Predictions of a model fitted to DFT for real and hypothetical materials (not simulated directly)

[ML-r2SCAN] hexagonal Y₁₀Ge₃Sb₃ (P6̄2m): free-carrier plasma frequency = 2.07 eV
[ML-r2SCAN] orthorhombic Nb₃MoIr₄ (Pmmm): free-carrier plasma frequency = 6.60 eV
[ML-r2SCAN] Ba3Y4S8 (C2/m): free-carrier plasma frequency = 3.11 eV
[ML-r2SCAN+rVV10] monoclinic Sr₄CaCoP₆ (P2): free-carrier plasma frequency = 1.16 eV
[ML-r2SCAN] Ti2AlCr2Si3Se3I (P21/m): free-carrier plasma frequency = 1.73 eV
[ML-r2SCAN] tetragonal TiZrPtCu (P4mm): free-carrier plasma frequency = 4.07 eV
[ML-r2SCAN] tetragonal Sc₁₂GaAl₃ (P4/mmm): free-carrier plasma frequency = 2.47 eV
[ML-r2SCAN] orthorhombic Y₃Si₅ (Fdd2): free-carrier plasma frequency = 2.49 eV
[ML-r2SCAN+rVV10] trigonal SiBi₁₁ (P3m1): free-carrier plasma frequency = 2.55 eV
[ML-r2SCAN] rhombohedral Ga₈FeCoNi₁₀ (R3̄): free-carrier plasma frequency = 3.91 eV
[ML-r2SCAN] orthorhombic Y₂Zn₂Rh₂AgBe₄ (Fmmm): free-carrier plasma frequency = 4.25 eV
[ML-r2SCAN] tetragonal TiMoPt₂ (P4/mmm): free-carrier plasma frequency = 5.57 eV
[ML-r2SCAN] monoclinic Mn₂FeRhSi (P2₁): free-carrier plasma frequency = 2.01 eV
[ML-r2SCAN] rhombohedral Ba₂Pd₆ZnGe (R3̄m): free-carrier plasma frequency = 2.33 eV
[ML-r2SCAN] MgNbFePt (F-43m): free-carrier plasma frequency = 2.94 eV
[ML-r2SCAN] tetragonal Y₁₉Ho₆Al₆Sn₆Rh₄ (P4/nmm): free-carrier plasma frequency = 1.49 eV
[ML-r2SCAN] V3PdRu2 (Cmmm): free-carrier plasma frequency = 3.63 eV
[ML-r2SCAN] orthorhombic BaTiAs₂ (Cccm): free-carrier plasma frequency = 1.74 eV
[ML-r2SCAN] tetragonal Zr₃TiAl₄Pd₂₄ (I4): free-carrier plasma frequency = 2.98 eV
[ML-r2SCAN] hexagonal K₁₄Cd₉Tl₂₁ (P6̄2m): free-carrier plasma frequency = 1.75 eV
[ML-r2SCAN+U] NaRh2O4 (Pnma): free-carrier plasma frequency = 1.15 eV
[ML-r2SCAN] tetragonal Pd₆AuIn (P4/mmm): free-carrier plasma frequency = 5.25 eV
[ML-r2SCAN] orthorhombic Sr₂CaNbGe₂ (Ibam): free-carrier plasma frequency = 1.63 eV
[ML-r2SCAN] monoclinic Rh₅Ge₄Pd (P2/m): free-carrier plasma frequency = 3.99 eV